formula & symmetry & case & theory & remark & result \\
\hline
hafnium zirconium zinc oxide (Hf3Zr2Zn5O15) & #62 & Cr replacing Zn, at the defect's most favorable μ limit & ML-r²SCAN with HSE06 band edges & further charges may be stable & E_form (EF at midgap) -0.11 eV \\
Pt3InAl2TaMgBa & #156 & - & ML-r2SCAN & - & Drude plasma frequency 3.35 eV \\
KBa3Ca3IrAu4 & C2 & - & ML-r2SCAN & - & B0 26.0 GPa \\
copper sulfide (CuS) & #166 & (0001)-oriented surface & ML-r²SCAN+D4 & - & E_vac − EF 5.48 eV \\
film of hexagonal MoS2(0001) on orthorhombic SrTiO3(010), fit 2 & - & - & ML-r²SCAN+rVV10 with HSE06 band edges & - & valence band lineup (film measured from the substrate) 1.53 eV \\
Ga0.1875In0.8125As/In0.8125Al0.0625Ga0.125As0.9375Sb0.0625 heterojunction, pseudomorphic on GaAs0.6875Sb0.3125(001) & - & - & ML-HSE06 with spin–orbit coupling & this method failed a lab check & conduction band lineup (second layer measured from the first layer) 0.06 eV \\
zinc chromium iridium sulfide (Zn2Cr3IrS8) & #212 & (100)-oriented surface & ML-r2SCAN & - & VBM depth below vacuum 5.36 eV \\
calcium bismuth vanadium oxide (CaBi6V4O20) & #2 & Zr replacing vanadium, at the defect's most favorable μ limit & ML-r²SCAN with HSE06 band edges & further charges may be stable & E_form (EF at midgap) 1.05 eV \\
rubidium calcium gallium telluride (RbCaGaTe3) & #63 & Rb–Te antisite pair, charge: 0 & ML-r²SCAN+rVV10 & - & energy cost of swapping two nearby atoms 3.09 eV \\
ZnCuTeI(0001) surface & #160 & - & ML-r²SCAN+rVV10 & - & specific surface energy 0.34 J/m^2 \\
roterbärite (PdCuBiSe3) & - & H interstitial defect & ML-HSE06 & further charges may be stable & trap level Et − Ev (+/0) 0.92 eV \\
BaCa2S3 & P-3m1 & (0001) surface, from the bulk band edges & ML-HSE06 & - & VBM depth below vacuum 3.08 eV \\
CuNiIrS4 & Imma & (110) surface & ML-RPBE & - & E_ads of CH3 (RPBE) 0.55 eV \\
Ca2OIF & #12 & - & ML-r²SCAN+rVV10 & - & effective hole mass 2.36 mₑ \\
LiThSb2 & P-6 & - & ML-r2SCAN & - & Drude plasma frequency 3.00 eV \\
Cs2SnV2O8 & #141 & - & ML-HSE06 & - & high-frequency dielectric constant ε∞ 3.18 \\